Approximate values from a learned model for materials that may not exist

Calculations on Ga1 La1 O4 Zn1 (P2/m, No. 10) with ML-r²SCANh yield a clamped-ion dielectric permittivity ε(∞) of 3.66.
With ML-DFT (r2SCAN), we obtain for Cr1 Na1 S4 Sn1 (Pm, No. 6) an electronic part of the relative permittivity at the r²SCAN level of 6.29.
Calculations on Mg2SiO4 (Fd-3m) with ML-DFT (r2SCAN) yield an electronic part of the relative permittivity at the r²SCAN level of 2.89.
Calculations on Mg3 O14 P2 Pb3 Te1 (P321, No. 150) with ML-DFT (r2SCAN) yield a clamped-ion dielectric permittivity ε(∞) of 3.45.
Calculations on Be4 S1 Te3 (R3m, No. 160) with ML-r²SCAN and r²SCAN+rVV10 yield a clamped-ion dielectric permittivity ε(∞) of 6.40.
Calculations on Cu1 K2 O2 (Immm, No. 71) with ML-HSE06, on the structure from r²SCAN+U yield an ε∞ (HSE06) of 3.14.
Calculations on Cu2TeS3 (Cc) with ML-DFT (r2SCAN) yield an electronic part of the relative permittivity at the r²SCAN level of 11.5.
With ML-r²SCAN and HSE06, we obtain for Ba2 O10 Pb1 Sr1 Ti1 W1 (P21/c, No. 14) a clamped-ion dielectric permittivity ε(∞) of 4.91.
With ML-DFT (r2SCAN), we obtain for As4 Si2 Sr3 (C2/c, No. 15) a clamped-ion dielectric permittivity ε(∞) of 8.4.
With ML-DFT (r2SCAN), we obtain for Ag2 Al1 In1 O4 (P-3m1, No. 164) an electronic part of the relative permittivity at the r²SCAN level of 5.24.
Calculations on Cd1 F2 (Pa-3, No. 205) with ML-DFT (r2SCAN) yield an electronic part of the relative permittivity at the r²SCAN level of 2.77.
Calculations on Cd8 Hf1 Mg3 O13 (Pnnm, No. 58) with ML-DFT (r2SCAN) yield an electronic part of the relative permittivity at the r²SCAN level of 4.65.
Calculations on La1 O6 Sm3 (Cmc21, No. 36) with ML-DFT (r2SCAN) yield a clamped-ion dielectric permittivity ε(∞) of 4.15.
Calculations on Dy1 Nb1 O4 (I41/amd, No. 141) with ML-r²SCANh yield a clamped-ion dielectric permittivity ε(∞) of 3.66.
With ML-r²SCANh, we obtain for ZnTiO3 (R-3) a clamped-ion dielectric permittivity ε(∞) of 4.91.
Calculations on Cl4 Mn1 V1 (Imma, No. 74) with ML-r²SCAN and r²SCAN+rVV10 yield a clamped-ion dielectric permittivity ε(∞) of 3.34.